Machine-learning estimates, not calculations

We ran estimated HSE06 hybrid DFT on the complex formed by an indium dopant on a hafnium site and a niobium dopant on a hafnium site (In_Hf–Nb_Hf) in m-HfO2 (remark: shallow levels aren't counted) and found that its charge-state transition level (0/-1) referenced to the VBM is 4.02 eV.